Learned estimates of DFT results for known or invented materials (not simulated directly).

When K2Y2PuS6 (space group C2/m) is calculated with ML-r²SCAN+rVV10, the electron density of states mass is 12.0 m_e.
When Sr₂Sc₂(Lu₂O₅)(LuO₃)₂ (space group P1̄) is calculated with ML-r2SCAN meta-GGA, the electron density of states mass is 0.94 m_e.
We ran ML-r2SCAN meta-GGA on Na₄HgAlSi₄O₁₂Cl (space group I4̄) and found that its electron density of states mass is 0.62 m_e.
When In₆SeSBr₁₄ (space group Cmc2₁) is calculated with ML-r²SCAN+rVV10, the electron density of states mass is 0.34 m_e.
We ran ML-r²SCAN+rVV10 on Ba₄Gd₂Hg₃S₁₀ (space group Cmc2₁) and found that its electron density of states mass is 0.36 m_e.
When Ba₂LuCsO₆ (space group I4/mmm) is calculated with ML-r²SCAN+U, the electron density of states mass is 2.27 m_e.
When K2PtU3O12 (space group R-3m) is calculated with ML-r2SCAN meta-GGA, the electron density of states mass is 20.0 m_e.
When PuH₂I (space group R3̄m) is calculated with ML-r²SCAN+rVV10, the electron density of states mass is 16.5 m_e.
When Ra₃Pu₄O₁₂ (space group Im3̄) is calculated with ML-r2SCAN meta-GGA, the electron density of states mass is 7.4 m_e.
When VTe₃(PO₄)₆ (space group P1) is calculated with ML-r²SCAN+U, the electron density of states mass is 6.2 m_e.
We ran ML-r²SCAN+rVV10 on Pb₂IBrF₂ (space group P4mm) and found that its electron density of states mass is 0.41 m_e.
We ran ML-r²SCAN+rVV10 on C₁₆H₁₈FNO₂ (space group C2) and found that its electron density of states mass is 6.2 m_e.
When InTi3O7 (space group P21/m) is calculated with ML-r²SCAN+U, the electron density of states mass is 5.6 m_e.
We ran ML-r²SCAN+rVV10 on C₄H₈TbNO₈ (space group P2₁) and found that its electron density of states mass is 6.7 m_e.
When Cs₃InTe₃ (space group C2/m) is calculated with ML-r²SCAN+rVV10, the electron density of states mass is 0.81 m_e.
When C₁₄H₂₀IrN₁₀O₈ (space group P1̄) is calculated with ML-r²SCAN+rVV10, the electron density of states mass is 11.5 m_e.
We ran ML-r²SCAN+rVV10 on Cs₅NaCl₆ (space group C2/m) and found that its electron density of states mass is 0.42 m_e.
When La₂VBiO₇ (space group Cmcm) is calculated with ML-r2SCAN meta-GGA, the electron density of states mass is 4.2 m_e.
We ran ML-r²SCAN+rVV10 on Rb₂O₂ (space group Immm) and found that its electron density of states mass is 0.83 m_e.
We ran ML-r²SCAN+rVV10 on KSrBr₃ (space group Pnma) and found that its electron density of states mass is 0.35 m_e.
When NaPH (space group P1) is calculated with ML-r2SCAN meta-GGA, the electron density of states mass is 0.86 m_e.
When Ba₂GdNpO₆ (space group Fm3̄m) is calculated with ML-r2SCAN meta-GGA, the electron density of states mass is 16.4 m_e.
We ran ML-r²SCAN+rVV10 on CsRuS2 (space group C2/c) and found that its electron density of states mass is 6.3 m_e.
When RbAg3ZrSe4 (space group P-43m) is calculated with ML-r²SCAN+rVV10, the electron density of states mass is 0.31 m_e.